crystal	symmetry	functional	result
AlMn2Pd9	R-3m	ML-r2SCAN	intraband plasma frequency 3.84 eV
La4Ga19Cu7Au	Immm	ML-r2SCAN	intraband plasma frequency 3.73 eV
MoRh5In4	P4/mmm	ML-r2SCAN	intraband plasma frequency 4.54 eV
Ti3Ni2Zr	P4/mmm	ML-r2SCAN	intraband plasma frequency 3.60 eV
As4Co4Hf3	Immm, #71	ML-r2SCAN	intraband plasma frequency 1.85 eV
C3PSi28	Ima2, #46	ML-r2SCAN	unscreened plasma frequency ω_p from the r²SCAN functional 1.84 eV
C2Hf2NTa	P63/mmc, #194	ML-r2SCAN	intraband plasma frequency 2.61 eV
AgF4ORh	P-1, #2	ML-r2SCAN+U	intraband plasma frequency 0.68 eV
B2Ir5PSc2	P4/mbm, #127	ML-r2SCAN	intraband plasma frequency 3.80 eV
Ge2InRuSc4	R-3m, #166	ML-r2SCAN	intraband plasma frequency 3.41 eV
AsGeS2Y4	Imma, #74	ML-r2SCAN	intraband plasma frequency 3.79 eV
In2Ir2Mg	Imm2, #44	ML-r2SCAN	intraband plasma frequency 4.55 eV
MnP2RuSc	I-4m2, #119	ML-r2SCAN	intraband plasma frequency 3.08 eV
Ti3FeC7	Cmcm	ML-r2SCAN	intraband plasma frequency 2.18 eV
CuPdS4	P2/c, #13	ML-r2SCAN	intraband plasma frequency 2.36 eV
Nb2Ti5Zr	Fmm2, #42	ML-r2SCAN	intraband plasma frequency 3.15 eV
AsCaSi2Sn	I4mm, #107	ML-r2SCAN	intraband plasma frequency 5.03 eV
Nb3PtTa6	P21/m, #11	ML-r2SCAN	intraband plasma frequency 3.58 eV
Bi2FeO5	P4/nmm, #129	ML-r2SCAN+U	intraband plasma frequency 1.56 eV
Fe8SbN2	C2/m	ML-r2SCAN+rVV10	intraband plasma frequency 2.62 eV
Ba2RhBeN	P1	ML-r2SCAN+rVV10	intraband plasma frequency 2.19 eV
CoCuTi	F-43m, #216	ML-r2SCAN, from the Fermi surface	mean free-carrier plasma frequency ω_pl 3.39 eV
Ba4KSi2Zn23	F-43m, #216	ML-r2SCAN	intraband plasma frequency 2.90 eV
Ti3Sc2W	P21/m	ML-r2SCAN	intraband plasma frequency 1.96 eV
Hf4ScZnFe4	Cm	ML-r2SCAN	intraband plasma frequency 2.14 eV
MgIn2Ga	P2	ML-r2SCAN	intraband plasma frequency 7.57 eV
Ca2GaInPd4	P-3m1, #164	ML-r2SCAN	intraband plasma frequency 5.73 eV
Au2CrGa	C2/m, #12	ML-r2SCAN	intraband plasma frequency 4.42 eV
Co2PdTa	P4/mmm, #123	ML-r2SCAN	intraband plasma frequency 3.17 eV
Co16Ru47Hg	Cm	ML-r2SCAN	intraband plasma frequency 2.96 eV
Th5PSe4	I4/m	ML-r2SCAN	intraband plasma frequency 4.76 eV
Mg2PSc	Cmcm, #63	ML-r2SCAN	intraband plasma frequency 3.30 eV